# Approximate values from a learned model for possibly hypothetical materials (not first-principles results)

With an ML model of a dielectric-dependent hybrid + SOC, we obtain for the junction between β-Al₀.₇₅In₀.₂₅GaO₃ and β-Al₀.₅In₀.₅GaO₃ (substrate: β-Al₀.₅In₀.₅GaO₃(010)) (remark: this method failed a lab check) a barrier height for holes going from β-Al₀.₇₅In₀.₂₅GaO₃ to β-Al₀.₅In₀.₅GaO₃ of -0.14 eV.